## Rb₂SrUSe₄ in P2/m, bismuth substituting for selenium
ML-HSE06 results
remark: further charges may be stable
charge-state transition level (1+/0) referenced to the VBM: 0.6 eV

## AgBSe₂ in Pna2₁, selenium antisite on the boron site
ML-r2SCAN with HSE06 band edges results
remark: further charges may be stable
charge-state transition level (1+/0) referenced to the VBM: 0.5 eV

## Ag2MgO2 in I-42d, Cr on Mg's site
ML-HSE06 results
remark: further charges may be stable
charge-state transition level (1+/0) referenced to the VBM: 1.4 eV

## WO(As2O7) in C2/m, interstitial H
ML-r2SCAN+rVV10 with HSE06 band edges results
remark: further charges may be stable
charge-state transition level (1+/0) referenced to the VBM: 3.0 eV

## HfZr₂O₆ in Pbca, zirconium self-interstitial
ML-HSE06 results
remark: further charges may be stable
charge-state transition level (1+/0) referenced to the VBM: 4.4 eV

## Au3NbTe4 in P-43m, I on Te's site
ML-r2SCAN+rVV10 with HSE06 band edges results
remark: further charges may be stable
charge-state transition level (1+/0) referenced to the VBM: 0.9 eV

## ZrSnS₃ in Pnma, aluminum substituting for tin
ML-DD-RSH-CAM results
remark: further charges may be stable
charge-state transition level (1+/0) referenced to the VBM: 1.3 eV

## ordered In₀.₅Al₀.₅Sb in R3m, silicon substituting for aluminum
ML-DD-RSH-CAM results
remark: further charges may be stable
charge-state transition level (1+/0) referenced to the VBM: 1.1 eV

## kesterite Cu₂BeSnSe₄, antimony substituting for tin
ML-r2SCAN with HSE06 band edges results
remark: further charges may be stable
charge-state transition level (1+/0) referenced to the VBM: 0.6 eV

## Al2S3 in I41/amd, Ti on Al's site
ML-HSE06 results
remark: further charges may be stable
charge-state transition level (1+/0) referenced to the VBM: 1.0 eV

## Ga2TeS2 in Cc, Mg on Ga's site
ML-DD-RSH-CAM results
remark: further charges may be stable
charge-state transition level (1+/0) referenced to the VBM: 0.2 eV

## ZnGa₂GeAs₄ in I4̄2m, nickel substituting for gallium
ML-DD-RSH-CAM results
remark: further charges may be stable
charge-state transition level (1+/0) referenced to the VBM: 0.0 eV

## Cu₃Ag₂Bi₂Sb₃S₁₀ in P1̄, sulfur self-interstitial
ML-r2SCAN+rVV10 with HSE06 band edges results
remark: further charges may be stable
charge-state transition level (1+/0) referenced to the VBM: 0.5 eV

## yttrium oxysulfide in P3̄m1, phosphorus substituting for sulfur
ML-r2SCAN with HSE06 band edges results
remark: further charges may be stable
charge-state transition level (1+/0) referenced to the VBM: 1.0 eV

## Cd₃Te₂Se in Cc, chlorine substituting for selenium
ML-r2SCAN+rVV10 with HSE06 band edges results
remark: further charges may be stable
charge-state transition level (1+/0) referenced to the VBM: 1.5 eV

## In₃SbSe₆ in P1̄, selenium antisite on the antimony site
ML-DD-RSH-CAM results
remark: further charges may be stable
charge-state transition level (1+/0) referenced to the VBM: 0.7 eV

## α-cuprous aluminum tetrachloride, aluminum antisite on the copper site
ML-r2SCAN with HSE06 band edges results
remark: further charges may be stable
charge-state transition level (1+/0) referenced to the VBM: 1.9 eV

## Cu₂Al₂SeS₃ in C2, promethium substituting for copper
ML-HSE06 results
remark: further charges may be stable; 4f levels left out
charge-state transition level (1+/0) referenced to the VBM: 1.9 eV

## zirconium molybdate in C2/m, niobium substituting for zirconium
ML-HSE06 results
remark: further charges may be stable
charge-state transition level (1+/0) referenced to the VBM: 3.5 eV

## Be₅TiN₄ in Pmmn, gadolinium substituting for beryllium
ML-r2SCAN with HSE06 band edges results
remark: further charges may be stable; 4f levels left out
charge-state transition level (1+/0) referenced to the VBM: 1.7 eV

## Li₂MgBr₄ in Cmmm, scandium substituting for magnesium
ML-r2SCAN with HSE06 band edges results
remark: further charges may be stable
charge-state transition level (1+/0) referenced to the VBM: 4.1 eV

## ScSiO₂N in P6₃cm, oxygen self-interstitial
ML-HSE06 results
remark: further charges may be stable
charge-state transition level (1+/0) referenced to the VBM: 0.9 eV

## CsP₂Se₃ in Pnma, zirconium substituting for selenium
ML-HSE06 results
remark: further charges may be stable
charge-state transition level (1+/0) referenced to the VBM: 1.2 eV

## SbO(AsO₄) in P2₁2₁2₁, molybdenum substituting for antimony
ML-HSE06 results
remark: further charges may be stable
charge-state transition level (1+/0) referenced to the VBM: 2.7 eV